{"formula": "Ni3Ir on top of SiO2", "xc": "ML-r2SCAN", "remark": "a learned potential made the glass; this method failed a lab check", "effective work function [eV]": 4.35}
{"formula": "ZrMo2(110) on CsCl(110)", "xc": "ML-r²SCAN+rVV10", "remark": "this method failed a lab check", "work of separation [J/m²]": 0.78}
{"formula": "Ca2Pd2Sn", "sg": "C2/c, monoclinic", "xc": "ML-PBEsol", "shear modulus [GPa]": 26.5}
{"formula": "largely disordered La on amorphous Al2O3", "xc": "ML-r2SCAN", "remark": "a learned potential made the glass; this method failed a lab check", "effective work function [eV]": 3.36}
{"formula": "MoCrNi6", "sg": "Fmmm, orthorhombic", "xc": "ML-r2SCAN", "plasma frequency [eV]": 2.71}
{"formula": "a-S0.87Ti0.13", "xc": "ML-r²SCAN+rVV10", "remark": "a learned potential made the glass", "formation energy [eV/atom]": -0.32}
{"formula": "La3InS6", "sg": "Cmc21, orthorhombic", "case": "(110) surface", "xc": "ML-r²SCAN+rVV10", "surface energy [J/m²]": 0.69}
{"formula": "LiGa3As2Te2", "sg": "Pma2, orthorhombic", "xc": "ML-r2SCAN", "static permittivity": 11.6}
{"formula": "crystalline MoW on top of ZrO2, with 7 O/nm² at the interface", "xc": "ML-r2SCAN", "remark": "a learned potential made the glass; this method failed a lab check", "effective work function [eV]": 4.29}
{"formula": "a-Se0.43Ge0.28Sb0.24S0.05", "xc": "ML-r²SCAN with HSE06's shift", "remark": "a learned potential made the glass; this method failed a lab check", "predicted Tauc gap [eV]": 0.83}
{"formula": "Ho4Zn5Ge6", "sg": "Cmc21, orthorhombic", "case": "(010) surface", "xc": "ML-BEEF-vdW, on RPBE's structures", "adsorption energy of O by BEEF-vdW [eV]": -1.35}
{"formula": "Mg3NpTi2B2O12", "sg": "Pnnm", "xc": "ML-r²SCAN+U", "mean electron mass [electron masses]": 11.9}